Machine-learning estimates, not calculations

With surrogate r²SCAN+rVV10, we obtain for hexagonal Pd2Ge(11-21) on orthorhombic PbO(100) (remark: this method failed a lab check: work of separation) a work of interfacial separation of 0.67 J/m².